Estimates, from a fitted model

Columns: ML-estimated forbidden gap [eV]; ML-estimated volume per atom [Å³]; ML-estimated bulk modulus [gigapascals]; ML-estimated formation enthalpy [eV/at.]
InGaBaSe₄ is 2.73, 29.9, 30.2, -1.24
AgCuMnI₄ is 2.93, 34.3, 17.1, -0.50
Mo₂AgYO₈ is 3.02, 13.28, 97, -2.24
Ce₂N₂S₀.₈O₀.₂ is 1.89, 17.14, 121, -2.08
InErO₃ is 3.72, 13.82, 168, -2.95
BiNbMnS₆ is 0.92, 21.3, 42.8, -0.74
ZnNaP₃Se₉ is 2.29, 26.1, 20.2, -0.39
K₂.₇Rb₀.₃H₅Pd is 3.71, 18.19, 17.3, -0.32
Lu₇Tb₆RbS₂₀ is 2.27, 23.6, 68, -2.29
MoBiEu₃O₉ is 2.58, 13.78, 120, -2.76
MgZnGeO4 is 5.10, 11.73, 120, -2.31
Cu₀.₂SiAg₁.₈HgTe₄ is 0.88, 29.9, 41.5, -0.14
Rb₀.₉₆K₀.₀₄MnO₄ (Pnma, no. 62) is 2.00, 17.42, 18.3, -1.42
LiNdSeO is 3.44, 18.25, 70, -2.62
SnAlAgS₄ (I4̄, no. 82) is 2.47, 23.4, 35.4, -0.74
BiPSe₂S₂ is 1.48, 25.2, 27.7, -0.28
Cu3NbS3.81Se0.19 (P-43m) is 2.52, 20.3, 44.3, -0.71
Ag2P4S11 is 2.40, 21.8, 20.0, -0.25
Sb₆Sn₄Te₁₃ is 0.40, 31.9, 32.8, -0.23
Pb₃Na₂C₃O₉F₂ is 4.33, 13.43, 57, -1.76
Sr3In2As4 is 0.81, 28.3, 46.3, -0.94
Ag0.9187Cu0.0093Na2.07YCl6 is 4.44, 25.3, 23.2, -2.04
Pd₆V₂Ba₁₂O₂₉ is 1.55, 16.24, 83, -2.23
Pm4Ga4Sn3O18 is 4.16, 12.84, 158, -2.74
Cs2AgBiF0.74I5.26 is 1.96, 40.5, 19.8, -1.10
K2H6PtW2O12 is 2.67, 12.42, 29.6, -1.57
GaTa₃.₈₄Nb₀.₁₆Se₈ is 0.07, 21.5, 88, -0.88
LiAl₀.₉Sc₀.₁F₄ is 10.79, 10.55, 71, -3.74
Mo0.2P0.8Se2 is 1.65, 25.6, 19.1, -0.23
ZnNiTe₂ is 0.44, 23.0, 46.7, -0.35
TlCeSe2 is 1.56, 30.5, 39.1, -1.56
Cs₀.₈₅Rb₀.₁₅GaSn₃ is 0.57, 33.2, 29.1, -0.26